Machine-learning estimates, not calculations

Compound  Theory  Work of separation [J m⁻²]
R3m InSe(0001) with a Pnma BaBr2(100) overlayer  ML-predicted r2SCAN+rVV10  0.19
Pmc21 AlGaN2(010) [wurtzite (10-10)] on P63/mmc K3Bi(0001)  ML-predicted r2SCAN+rVV10  1.1